Machine-learning estimates for materials that may not exist (not first-principles results).

ML-r²SCAN run on cubic LaZn4Sn (space group F-43m) finished: absorptive part of the interband relative permittivity at 0.75 eV = 80
ML-r²SCAN run on W4Cu7Ge6 (space group Im-3m) finished: absorptive part of the interband relative permittivity at 0.75 eV = 37.9
ML-r²SCAN run on monoclinic Ca2Pt3Au (space group Cm) finished: absorptive part of the interband relative permittivity at 0.75 eV = 38.4
ML-r²SCAN run on orthorhombic Ga5Au (space group Cmmm) finished: absorptive part of the interband relative permittivity at 0.75 eV = 107